Neural-network predictions for real and hypothetical materials (not first-principles results).

formula; method; remark; result
Pnnm PtO2(110) on P21/c LaTaO4(100); ML-r²SCAN+rVV10 with HSE06 band edges; -; valence-band offset (PtO2 minus LaTaO4) 0.97 eV
Fe76B12Ta12 glass; ML-r²SCAN; a learned potential made the glass; density 9.20 g cm⁻³